Estimated by a model fitted to DFT

Within ML-predicted r2SCAN+rVV10, the RuO2(110) (P42/mnm)/ThNiSn(110) (F-43m) interface (remark: this method failed a lab check: work of separation) is found to have a work of separation of 3.55 J/m².
the Y2GeO5(20-1) (C2/c)/BeF2(01-11) (P3121) interface was studied in ML-predicted r2SCAN+rVV10, where its work of separation equals 1.81 J/m².